compound; theory; remark; valence band offset (first layer relative to the second layer) [eV]
YLuO3/Ba0.5Sr0.5HfO3 heterojunction, coherently strained to (001)-oriented Ba0.5Sr0.5HfO3; an ML model of a dielectric-dependent hybrid with spin–orbit coupling; this method failed a lab check; 0.79
β-Al0.25Ga1.75O3/β-Ga2O3 on β-Al0.75In0.25GaO3(010); an ML model of a dielectric-dependent hybrid with spin–orbit coupling; this method failed a lab check; 0.03
PbTiO3/Ba0.5Pb0.5TiO3 heterojunction, coherently strained to (001)-oriented SrTiO3; an ML model of a dielectric-dependent hybrid with spin–orbit coupling; this method failed a lab check; 0.13
YAl0.25In0.75O3/BaTiO3 heterojunction, coherently strained to (001)-oriented SrSnO3; an ML model of a dielectric-dependent hybrid with spin–orbit coupling; this method failed a lab check; -0.26
LaScO3/La0.5Y0.5ScO3 heterojunction, coherently strained to (001)-oriented YScO3; an ML model of a dielectric-dependent hybrid with spin–orbit coupling; this method failed a lab check; 0.00
LaGaO3/AgNbO3 heterojunction, coherently strained to (001)-oriented CaZr0.5Ge0.5O3; an ML model of a dielectric-dependent hybrid with spin–orbit coupling; this method failed a lab check; -1.10
β-Al0.75Ga1.25O3/β-Al1.25In0.25Ga0.5O3 heterojunction, coherently strained to (010)-oriented β-Al1.25Ga0.75O3; an ML model of a dielectric-dependent hybrid with spin–orbit coupling; this method failed a lab check; 0.15
La0.5Bi0.5Sc0.75In0.25O3/PbHf0.25Sn0.75O3 heterojunction, coherently strained to (001)-oriented KTaO3; an ML model of a dielectric-dependent hybrid with spin–orbit coupling; this method failed a lab check; 0.31